Estimated by a model fitted to DFT

Task: estimate the estimated r2SCAN+rVV10 result for P6/mmm BaAg5(0001) on Pm-3m YPt3(110).
Answer: work of separation 3.03 J/m²

Q: What does estimated r2SCAN+rVV10 give for In(110) [I4/mmm]/MgF2(101) [P42/mnm] (remark: this method failed a lab check: work of separation)?
A: The work of separation is 0.26 J/m².

Q: What does estimated r2SCAN+rVV10 give for Pd13Te3(111) [Fd-3m]/Bi2Te2Se(0001) [R-3m] (remark: this method failed a lab check: work of separation)?
A: The work of separation is 1.47 J/m².

Task: estimate the estimated r2SCAN+rVV10 result for Pr(0001) [P63/mmc]/CoSi(111) [P213].
Answer: work of separation 3.83 J/m²

Task: estimate the estimated r2SCAN+rVV10 result for Ta2N(10-10) [P-31m]/InF3(10-14) [R-3c] (remark: this method failed a lab check: work of separation).
Answer: work of separation 3.05 J/m²

Q: What does estimated r2SCAN+rVV10 give for Ta(100) [Im-3m]/MgTi2O5(110) [Cmcm] (remark: this method failed a lab check: work of separation)?
A: The work of separation is 2.31 J/m².

Task: estimate the estimated r2SCAN+rVV10 result for CuInSe2(101) [I-42d]/CuGaSe2(101) [I-42d].
Answer: work of separation 0.79 J/m²

Q: What does estimated r2SCAN+rVV10 give for Nb2AlC(0001) [P63/mmc]/BeSe(100) [F-43m] (remark: this method failed a lab check: work of separation)?
A: The work of separation is 2.26 J/m².